# Neural-network predictions for possibly hypothetical materials (not calculations)

stannite-type Cu₂CdSnTe₄(110) slab by ML-DFT (r2SCAN) -> surface energy 0.39 J/m²
GaSe(0001) (P6₃/mmc)/Sr₂PdO₃(101) (Immm) junction by ML-r2SCAN+rVV10 with HSE06 band edges -> valence offset (film less substrate) -0.83 eV